{"formula": "Cr3C2 (001) grown on In2O3 (110)", "xc": "ML-r²SCAN+rVV10", "remark": "this method failed a lab check", "ideal work of separation (W_sep) [J/m^2]": 2.87}
{"formula": "Pd13Au2(100) slab", "sg": "No. 2", "xc": "ML-DFT (r2SCAN)", "vacuum work function [eV]": 5.09}
{"formula": "Sc5In3Cu4Ni5(10-11) slab", "sg": "No. 150", "xc": "an ML model of the study of adsorption in HSE06+D4 (starting from r²SCAN's structures)", "energy of adsorption of hydrogen from D4-corrected HSE06 [eV]": -0.95}
{"formula": "Ca2Ag2IrO6", "sg": "No. 12", "case": "neutral O vacancy, O-rich", "xc": "ML-DFT (r2SCAN)", "formation energy E_f [eV]": 2.50}
{"formula": "Li3Mo3Sn5(211) slab", "sg": "No. 111", "xc": "ML-r²SCAN+rVV10", "surface energy per unit area [J/m^2]": 1.22}
{"formula": "MgTiIn2", "sg": "No. 123", "xc": "ML-DFT (r2SCAN)", "resistivity ρ at 300 K [μΩ cm]": 19.6}
{"formula": "Fm-3m Ir(111) on Pn-3m SiC2N4(111)", "xc": "ML-r²SCAN+rVV10 with HSE06 band edges", "remark": "this method failed a lab check", "n-SBH [eV]": 3.16}
{"formula": "W3Tl–HfO2 interface", "xc": "ML-DFT (r2SCAN)", "remark": "a learned potential made the glass", "unrelaxed work of adhesion [J/m^2]": 0.83}
{"formula": "Au (111) on a K-terminated KMgF3 (001) substrate", "xc": "ML-r²SCAN+rVV10 with HSE06 band edges", "n-SBH [eV]": 6.06}
{"formula": "Pb0.5Sr0.5SnO3/PbTiO3 interface, strained to PbSnO3 (001)", "xc": "an ML model of a dielectric-dependent hybrid with spin–orbit coupling", "remark": "this method failed a lab check", "conduction band offset (PbTiO3 relative to Sr0.5Pb0.5SnO3) [eV]": -0.34}
{"formula": "MgSe", "sg": "Fm-3m", "xc": "ML-DFT (r2SCAN)", "remark": "without LO-TO splitting", "highest Γ-point phonon frequency [cm-1]": 184}
{"formula": "Cs3TeF", "sg": "No. 146", "xc": "ML-evGW0", "predicted E_g [eV]": 4.11}
{"formula": "Ba7Ce(BO3)6", "sg": "No. 148", "case": "La at the Ba position", "xc": "ML-r²SCAN with HSE06 band edges", "remark": "further charges may be stable", "E(+/0) - E_VBM [eV]": 2.92}
{"formula": "MgSnAs2", "sg": "I-42d", "xc": "ML-r²SCAN+rVV10", "remark": "without LO-TO splitting", "highest Γ-point phonon frequency [cm-1]": 293}
{"formula": "KGeIn", "sg": "No. 14", "xc": "ML-r²SCAN+rVV10", "predicted E_g [eV]": 0.25}
{"formula": "Cr15MoC8", "sg": "No. 8", "xc": "ML-DFT (r2SCAN)", "enthalpy of formation [eV atom⁻¹]": 0.08}